{"compound": "rhombohedral BaTiF6(01-12)/TiO2(110) (P42/mnm) heterojunction", "method": "ML-r2SCAN+rVV10 with HSE06 band edges", "valence band discontinuity ΔEv (positive if higher in the film) [eV]": -3.01}
{"compound": "Cs6O(AsO4)Cl", "space_group": "F-43m", "method": "ML-r2SCAN+rVV10", "me* [m_e]": 0.46}
{"compound": "GaN covered by Si0.9Zn0.1O1.9", "method": "ML-r2SCAN with hybrid band edges", "remark": "a learned potential made the glass; this method failed a lab check", "electron tunneling barrier [eV]": 3.44}
{"compound": "Au2P", "space_group": "I4/mmm", "system": "(105) surface", "method": "ML-DFT-LDA", "work function [eV]": 5.29}
{"compound": "CaAg2SiTe2Se2", "space_group": "Fmm2", "method": "ML-r2SCAN and r2SCAN+rVV10", "εs": 12.8}
{"compound": "Cr3NiY4O12", "space_group": "P-1", "method": "ML-r2SCAN+U", "modulus of elasticity in shear [GPa]": 96}
{"compound": "Al7As3O18", "space_group": "P-1", "method": "ML-r2SCAN+rVV10", "estimated bandgap energy [eV]": 3.62}
{"compound": "diamond-type C(001) covered by CoAl(110)", "method": "ML-r2SCAN+rVV10 with HSE06 band edges", "φBn [eV]": 4.39}
{"compound": "Y5Te6", "space_group": "R-3m", "method": "ML-r2SCAN+D4", "modulus of elasticity in shear [GPa]": 27.7}
{"compound": "Ag2Mg26HfLu2O34", "space_group": "P2/m", "method": "ML-r2SCAN meta-GGA", "modulus of elasticity in shear [GPa]": 98}
{"compound": "MgGa2C2", "space_group": "P-3m1", "method": "ML-r2SCAN+rVV10, quasi-harmonic to first order", "r2SCAN-calculated average linear thermal expansivity at T = 300 K [ppm/K]": 9.4}
{"compound": "melt-quenched amorphous Hf-Zr-O-N (cation ratio Hf:Zr = 79:21, N/(N+O) = 0.5)", "method": "ML-r2SCAN meta-GGA", "remark": "a learned potential made the glass", "static dielectric constant": 26.3}
{"compound": "amorphous Hf70Al30 oxynitride with 50% N", "method": "ML-r2SCAN meta-GGA", "remark": "a learned potential made the glass", "static dielectric constant": 20.5}
{"compound": "In0.125Al0.8125Ga0.0625N/InAlN (In fraction 0.1875), (10−10) orientation, at the in-plane lattice constant of GaN", "method": "ML-HSE06 + spin-orbit coupling", "remark": "this method failed a lab check", "valence band discontinuity ΔEv (positive if higher in the first layer) [eV]": -0.12}
{"compound": "Ga2Sc3Y3Fr4F28", "space_group": "I-42m", "system": "fluorine vacancy, in the growth that favours it most", "method": "ML-r2SCAN+rVV10 with HSE06 band edges", "remark": "further charges may be stable", "midgap formation energy [eV]": -0.25}
{"compound": "Pd9Mn7", "space_group": "I4/mmm", "system": "Pd–Mn antisite pair, charge: 0", "method": "ML-r2SCAN meta-GGA", "swap energy ΔE_swap for two nearby atoms [eV]": 0.29}
{"compound": "Li2TaNb3Ga2O14", "space_group": "Cmce", "method": "ML-DD-RSH-CAM with spin-orbit coupling", "estimated bandgap energy [eV]": 5.79}
{"compound": "(10-2) Ga2AlLi3Cs6As6 surface", "space_group": "P21/c", "method": "ML-r2SCAN meta-GGA", "E_vac − E_VBM [eV]": 2.16}
{"compound": "melt-quenched amorphous Si–Sb–Te–S (11 at.% Si, 26 at.% Sb, 29 at.% Te and 34 at.% S)", "method": "an ML model of a learned potential", "mass per unit volume [g/cc]": 4.29}
{"compound": "(100) Bi2Ru8Hf3Sc3 surface", "space_group": "Pm-3m", "method": "ML-r2SCAN meta-GGA", "work function [eV]": 3.70}
{"compound": "InCo4Fe7", "space_group": "P-1", "method": "ML-r2SCAN meta-GGA", "estimated bandgap energy [eV]": 0.00}
{"compound": "Ga4Ca3O9", "space_group": "C2/c", "method": "ML-HSE06 hybrid DFT", "estimated bandgap energy [eV]": 4.61}
{"compound": "Al4SnBi2Te", "space_group": "I-42m", "system": "(102) surface", "method": "ML-r2SCAN+rVV10", "specific surface energy [J/m^2]": 0.63}
{"compound": "SiTe2", "space_group": "I41/acd", "method": "ML-r2SCAN meta-GGA", "average LTC at 300 K excluding isotope scattering, from r2SCAN Boltzmann transport calculations [W/(m K)]": 0.85}
{"compound": "Cs3AsSe2Te2", "space_group": "C2", "system": "interstitial hydrogen", "method": "ML-HSE06 hybrid DFT", "remark": "further charges may be stable", "(+1/0) thermodynamic transition level above the valence band edge [eV]": 0.91}
{"compound": "Nb7O4C4", "space_group": "Immm", "system": "O and Nb on each other's sites, charge: 0", "method": "ML-r2SCAN meta-GGA", "swap energy ΔE_swap for two nearby atoms [eV]": 7.48}
{"compound": "(10-10) Sn2Cu3LiO6 surface", "space_group": "P63/mcm", "method": "ML-r2SCAN meta-GGA", "E_vac − E_VBM [eV]": 5.01}
{"compound": "(116) Mn2LuGe2 surface", "space_group": "I4/mmm", "method": "ML-r2SCAN meta-GGA", "work function [eV]": 3.98}
{"compound": "Hf3ZrSc4P8", "space_group": "P-1", "method": "ML-r2SCAN meta-GGA", "estimated bandgap energy [eV]": 0.00}
{"compound": "stack of two Ta2AgF12 monolayers", "method": "ML-r2SCAN+rVV10", "remark": "this method failed a lab check", "interfacial work of separation [J/m^2]": 0.259}
{"compound": "LiKGeF6", "space_group": "P-31c", "method": "ML-r2SCAN meta-GGA", "E_f [eV atom⁻¹]": -3.00}
{"compound": "In0.9375Ga0.0625P/Zn0.75Cd0.1875Mg0.0625S0.375Se0.625 on GaAs(001)", "method": "ML-HSE06 + spin-orbit coupling", "remark": "this method failed a lab check", "valence band discontinuity ΔEv (positive if higher in the first layer) [eV]": 0.75}